Machine-learning estimates, not calculations

When Ge(i) migration in zincblende boron arsenide (#216) (+4 charge state) is calculated with estimated r2SCAN meta-GGA, the migration barrier is 2.75 eV.

We ran ML-r2SCAN meta-GGA on Sr migration by the interstitial mechanism in SiC (F-43m) (3C, charge +2) and found that its migration barrier is 2.31 eV.

When Ti migration by the interstitial mechanism in ZnO (P63mc) (wurtzite, charge +4) is calculated with estimated r2SCAN meta-GGA, the migration barrier is 1.44 eV.

We ran ML-estimated r2SCAN meta-GGA on N(i) migration in zincblende cadmium telluride (#216) (-1 charge state) and found that its migration barrier is 0.9 eV.

We ran ML-estimated r2SCAN meta-GGA on vacancy-assisted diffusion of substitutional Li on Al sites in wurtzite aluminum nitride (#186) (-5 charge state) and found that its migration barrier is 2.12 eV.

We ran ML-predicted r2SCAN meta-GGA on vacancy-assisted diffusion of substitutional Y on Nb sites in bcc niobium (#229) and found that its migration barrier is 1.18 eV.

We ran ML-r2SCAN meta-GGA on He(i) migration in rocksalt magnesium oxide (#225) (+2 charge state) and found that its migration barrier is 1.01 eV.

We ran ML-r2SCAN meta-GGA on S(i) migration in bixbyite yttrium oxide (#206) (-2 charge state) and found that its migration barrier is 1.67 eV.

We ran estimated r2SCAN meta-GGA on Ru migration by the interstitial mechanism in Y3Al5O12 (Ia-3d) (garnet, charge +1) and found that its migration barrier is 1.02 eV.

When C(i) migration in zincblende zinc telluride (#216) (+2 charge state) is calculated with ML-predicted r2SCAN meta-GGA, the migration barrier is 0.7 eV.

We ran ML-estimated r2SCAN meta-GGA on vacancy-assisted diffusion of substitutional Sb on Zr sites in tetragonal zirconia (#137) (-3 charge state) and found that its migration barrier is 3.17 eV.

When Fe(i) migration in monoclinic hafnium oxide (#14) (+3 charge state) is calculated with estimated HSE06 hybrid DFT, the migration barrier is 3.33 eV.

We ran surrogate r2SCAN meta-GGA on Nb migration by the interstitial mechanism in YF3 (Pnma) (orthorhombic, charge +5) and found that its migration barrier is 2.51 eV.

When Ga migration by the interstitial mechanism in WSe2 (P63/mmc) (bulk 2H, charge -1) is calculated with surrogate HSE06 hybrid DFT, the migration barrier is 1.3 eV.

We ran ML-r2SCAN meta-GGA on As(i) migration in rutile germanium dioxide (#136) (+1 charge state) and found that its migration barrier is 0.91 eV.

We ran ML-r2SCAN meta-GGA on vacancy-assisted diffusion of substitutional N on Ti sites in rocksalt titanium carbide (#225) and found that its migration barrier is 5.29 eV.

When Cr(i) migration in β-gallium oxide (#12) (+2 charge state) is calculated with ML-HSE06 hybrid DFT, the migration barrier is 0.68 eV.

When vacancy-assisted diffusion of substitutional Ge on Zn sites in zincblende zinc selenide (#216) (neutral) is calculated with ML-predicted r2SCAN meta-GGA, the migration barrier is 1.81 eV.

When Ni migration by the interstitial mechanism in Al2O3 (R-3c) (corundum, charge +1) is calculated with estimated HSE06 hybrid DFT, the migration barrier is 2.01 eV.

We ran ML-r2SCAN meta-GGA on N(i) migration in zincblende gallium phosphide (#216) (-1 charge state) and found that its migration barrier is 1.5 eV.

We ran ML-estimated r2SCAN meta-GGA on vacancy-assisted diffusion of substitutional Ca on Al sites in zincblende aluminum arsenide (#216) (-4 charge state) and found that its migration barrier is 2.12 eV.

When vacancy-assisted diffusion of substitutional Ca on B sites in zincblende boron nitride (#216) (-4 charge state) is calculated with ML-estimated r2SCAN meta-GGA, the migration barrier is 3.53 eV.

We ran ML-r2SCAN meta-GGA on As(i) migration in tetragonal tin monoxide (#129) (-1 charge state) and found that its migration barrier is 0.96 eV.

We ran ML-estimated r2SCAN meta-GGA on Br(i) migration in bixbyite scandium oxide (#206) (-1 charge state) and found that its migration barrier is 1.66 eV.

We ran estimated r2SCAN meta-GGA on Nb migration by the vacancy mechanism in TaC (Fm-3m) (rock-salt, on Ta's site, paired with a vacancy of Ta) and found that its migration barrier is 4.94 eV.

We ran ML-estimated r2SCAN meta-GGA on Nb(i) migration in zincblende gallium arsenide (#216) (+1 charge state) and found that its migration barrier is 1.48 eV.

When vacancy-assisted diffusion of substitutional Mn on Sn sites in rutile tin dioxide (#136) (-3 charge state) is calculated with surrogate r2SCAN meta-GGA, the migration barrier is 3.12 eV.

When B(i) migration in ordered zincblende In0.5Ga0.5As (#115) (+3 charge state) is calculated with ML-predicted HSE06 hybrid DFT, the migration barrier is 1.29 eV.

We ran ML-estimated HSE06 hybrid DFT on Pd(i) migration in wurtzite beryllium oxide (#186) (neutral) and found that its migration barrier is 0.57 eV.

We ran ML-estimated HSE06 hybrid DFT on Pd(i) migration in diamond-cubic germanium (#227) (+2 charge state) and found that its migration barrier is 0.45 eV.

When W(i) migration in bixbyite indium oxide (#206) (+2 charge state) is calculated with estimated r2SCAN meta-GGA, the migration barrier is 1.78 eV.

We ran ML-predicted HSE06 hybrid DFT on Al(i) migration in ordered zincblende Si0.5Ge0.5 (#216) (-1 charge state) and found that its migration barrier is 1.11 eV.